Rough figures, taken from calculations and perturbed at random

approximate HSE06 gives the H_i-N_C complex in carbon (Fd-3m, no. 227) a transition level ε(+1/0) measured from the VBM of 1.3 eV.

approximate HSE06 predicts that the V_O-La_Zr complex in zircon-type ZrSiO4 has a transition level ε(+2/+1) measured from the VBM of 0.28 eV.

approximate HSE06 gives the V_Zn-N_Te complex in cubic zinc telluride (remark: N_Te–v_Zn(+2) can rearrange into a lower defect; the host may rearrange around N_Te–v_Zn(+2); N_Te–v_Zn(+1) can rearrange into a lower defect; the host may rearrange around N_Te–v_Zn(+1); N_Te–v_Zn can rearrange into a lower defect) a transition level ε(+2/+1) measured from the VBM of 0.14 eV.

approximate HSE06 gives Mg on Ga's site next to P on N's site in wurtzite GaN (P63mc) (remark: Mg_Ga–P_N(+5) may not be converged; Mg_Ga–P_N can rearrange into a lower defect) a transition level ε(+5/0) measured from the VBM of 1.03 eV.